Output of a DFT surrogate for materials that may not exist (not first-principles results).

CaIr3As2 [P6/mmm, hexagonal], (11-21)-oriented surface
functional: ML-r²SCAN
surface energy γ: 0.92 J m-2

Zn2Ni3SbO8 [R-3m, rhombohedral], (21-31)-oriented surface
functional: ML-r²SCAN
surface energy γ: 1.48 J m-2